Estimates, from a fitted model

Columns: ML-estimated formation enthalpy [eV atom⁻¹]; ML-estimated highest Γ-point phonon frequency [cm⁻¹]
Pd24Ba5 -0.33, 235
IrBa2 -0.20, 140
AgF2IO2 -0.85, 712
HoAsTe -1.29, 216
Nb6Al -0.13, 315
Gd6I7 -1.34, 151
GaO2 -1.75, 867
Ba2GeO8H8 (P2_1/c, No. 14) -1.72, 2988
AlCa2BaO4F -3.50, 749
H2O2Rb -1.19, 3184
TiCo2.94Rh0.06 (Pm-3m) -0.26, 283
Ba5Sb3 (Pnma, No. 62) -1.16, 134
ZnKCl3 -1.82, 316
In2Tl (P6_3/mmc, No. 194) -0.03, 102
NiSb3 -0.17, 230
DyHSeO5 -1.97, 1755